Approximate values: calculated results with some random noise added.

The work per unit area to separate the interface without relaxation that approximate r2SCAN assigns to crystalline YZrN2 on amorphous ZrO2 with 7 O/nm² between them (remark: a learned potential made the glass) is 3.8 J/m^2.
For the (5+/3+) charge transition level above the VBM for Ti on Hf's site next to interstitial N in monoclinic HfO2 (P21/c) (remark: Ti_Hf–N_i(+5) may not be converged; Ti_Hf–N_i can rearrange into a lower defect), the approximate PBE0 value is 0.73 eV.
As for N incorporated on the O sublattice complexed with N incorporated on the O sublattice in beta-gallium oxide (C2/m, no. 12), the metastable (1−/2−) charge transition level below the CBM with approximate HSE06 comes out at about 1.3 eV.
In the approximate r2SCAN description of substitutional As on Ge or Si sites at the Si0.5Ge0.5/Si(110) interface (1.19 × 10¹⁴ atoms per square centimeter) (remark: the alloy is an ordered stand-in), the impurity segregation energy (interface minus bulk Si0.5Ge0.5) is -0.03 eV.
In the case of Si incorporated on the In sublattice complexed with C incorporated on the O sublattice in bixbyite indium oxide (remark: C_O–Si_In(+5) has rearranged away from the named sites; C_O–Si_In(+5) may not be converged; C_O(+6) may not be converged), the binding energy (EF = Ev + Eg/2, isolated defects minus complex) from approximate HSE06 is about 0.32 eV.
The (2−/4−) charge transition level above the VBM that approximate r2SCAN assigns to P incorporated on the Si sublattice complexed with La incorporated on the Hf sublattice in zircon-type hafnium silicate (remark: La_Hf–P_Si(-4) has rearranged away from the named sites; some electrons of La_Hf–P_Si(-4) may be the host's own; La_Hf–P_Si(-4) may not be converged) is about 6.20 eV.
The predicted VBO (CH − CaI2) for CaI2 on CH (remark: this method failed a lab check: barrier for holes), using approximate r2SCAN+rVV10 with HSE06 band edges, is about 2.2 eV.
Going by approximate r2SCAN, the binding energy ((Ca(Ga)-Vac(N)) (q = +1) from Ca(Ga) (q = 0) + Vac(N) (q = +1), isolated defects minus complex) for a N vacancy defect complexed with Ca incorporated on the Ga sublattice in wurtzite gallium nitride should be about 1.62 eV.
Next is H in an interstitial position in A-type lanthanum oxide, where approximate r2SCAN puts the (1+/1−) charge transition level above the VBM at about 2.6 eV.
Turning to a (10-14) grain boundary in Ru with interstitial C at site 1, the approximate LDA (Quantum ESPRESSO, on a learned potential's structure) segregation energy per defect amounts to about -1.76 eV.
The approximate PBE0 (6+/2+) charge transition level above the VBM for H in an interstitial position complexed with N incorporated on the O sublattice in zircon-type hafnium silicate (remark: N_O–H_i(+6) may not be converged; the host may rearrange around N_O–H_i(+6)) is 0.96 eV.
For the (1−/3−) charge transition level above the VBM for an As vacancy defect complexed with Cu incorporated on the Ga sublattice in zinc-blende gallium arsenide (F-43m, no. 216) (remark: the host may rearrange around Cu_Ga–v_As(-3)), the approximate HSE06 value is about 1.22 eV.
For indium replacing germanium or silicon at the interface between the Ge layer and the Si0.25Ge0.75(001) substrate (1.59 × 10¹⁴ atoms per square centimeter) (remark: the alloy is an ordered stand-in), the approximate r2SCAN impurity segregation energy (interface minus bulk Si0.25Ge0.75) is -0.13 eV.
For H in an interstitial position complexed with Ag incorporated on the Cd sublattice in zinc-blende cadmium telluride (F-43m, no. 216), the approximate HSE06 binding energy (EF = Ev + Eg/2, isolated defects minus complex) is about 1.1 eV.
